Properties predicted by machine learning for materials that may not exist (not first-principles results):

Compound	Symmetry	Method	Remark	Result
Ga3Ir4La3PrSi2	P4/nmm	ML-r2SCAN	-	interband ε2 at 5 eV 9.1
Ti(0001) on YAlO3(001) (orthorhombic perovskite structure)	-	ML-r2SCAN+rVV10	this method failed a lab check	θc 84 deg